ML-r²SCAN+rVV10 and r²SCAN gives Al3ScCa2Te2Se6 [Cc] a Fröhlich coupling constant α for holes of 2.01.